Estimates only: a machine-learned model predicted what each named method would give, and no value below is a calculation or measurement. Some random noise has been added.

Based on ML-estimated HSE06, the E_bind for neutral pair from neutral constituents (positive if bound) for an oxygen vacancy defect next to vanadium incorporated on the zinc sublattice in wurtzite ZnO (P6_3mc) is estimated at about 0.77 eV.
For a vacancy of P next to interstitial Ti in zinc-blende InP (F-43m), the association energy (positive = bound) for neutral defects at the ML-estimated HSE06 level of theory is 2.16 eV.
The short answer is that the ML-estimated HSE06 complex binding energy (positive if bound) for neutral defects for a tin–arsenic defect pair (Sn_{In}–As_{P}) in zinc-blende indium monophosphide (F-43m) is 0.31 eV.
We report the ML-estimated HSE06 binding energy (energy cost of separating the pair) for neutral defects for a lithium interstitial paired with a sulfur interstitial in cuprite Cu2O as 2.2 eV.
The value we adopt for the ML-estimated HSE06 binding energy (positive if they attract) (between neutral defects) of a vacancy of O next to interstitial Hf in HfSiO4 (I41/amd) is about 3.1 eV.
For a H interstitial defect neighboring an In-on-Ga substitution in wurtzite gallium nitride, the Eb (isolated defects minus complex) for neutral defects expected from ML-estimated HSE06 is 1.20 eV.
Question: For the arsenic–lithium complex (As_O–Liᵢ) in ceria (CeO₂) (#225), what is the binding energy (positive if they attract) (between neutral defects) in ML-estimated HSE06? Answer: 1.9 eV.
ML-estimated HSE06 pair binding energy for neutral defects (isolated defects minus complex) for Sb on O's site next to W on Si's site in HfSiO4 (I41/amd): 1.48 eV.
The ML-estimated HSE06 value of the pairing energy for neutral pair from neutral constituents (energy cost of separating the pair) for the As_Al-Br_O associate in θ-aluminium oxide is 1.1 eV.
